monoclinic ZnMo2O7 (space group #4), point defect Cl_O
functional: ML-r²SCAN with HSE06 band edges
remark: further charges may be stable
(+/0) thermodynamic transition level above the valence band edge: 3.4 eV

MnF4 (space group Fdd2), interstitial F
functional: ML-HSE
remark: further charges may be stable
(+/0) thermodynamic transition level above the valence band edge: 1.3 eV

triclinic C2ONCl (space group #2), point defect V_O
functional: ML-r²SCAN with HSE06 band edges
remark: further charges may be stable
(+/0) thermodynamic transition level above the valence band edge: 0.4 eV

orthorhombic BaCaSi (space group #62), point defect P_Si
functional: ML-HSE
remark: further charges may be stable
(+/0) thermodynamic transition level above the valence band edge: 0.6 eV

GaCoO3 (space group C2/m), interstitial O
functional: ML-HSE
remark: further charges may be stable
(+/0) thermodynamic transition level above the valence band edge: 1.0 eV

orthorhombic Ga6Te5Se (space group #36), point defect V_Te
functional: ML-r²SCAN with HSE06 band edges
remark: further charges may be stable
(+/0) thermodynamic transition level above the valence band edge: 0.1 eV

Sr4Ta2O9 (space group P63/m), O vacancy
functional: ML-DD-RSH-CAM
remark: further charges may be stable
(+/0) thermodynamic transition level above the valence band edge: 5.2 eV

Bi2ZrO5 (space group R-3m), interstitial O
functional: ML-HSE
remark: further charges may be stable
(+/0) thermodynamic transition level above the valence band edge: 0.5 eV

cubic Zn2Ti3O8, point defect Cl_O
functional: ML-HSE
remark: further charges may be stable
(+/0) thermodynamic transition level above the valence band edge: 3.9 eV

Cd4ZnS5 (space group R3m), Tc on Zn's site
functional: ML-HSE
remark: further charges may be stable
(+/0) thermodynamic transition level above the valence band edge: 1.1 eV

klebelsbergite (Sb4O4(SO4)(OH)2), point defect Cl_O
functional: ML-r²SCAN with HSE06 band edges
remark: further charges may be stable
(+/0) thermodynamic transition level above the valence band edge: 2.8 eV

monoclinic Pd2HfS6 (space group #12), point defect S_Hf
functional: ML-DD-RSH-CAM
remark: further charges may be stable
(+/0) thermodynamic transition level above the valence band edge: 0.3 eV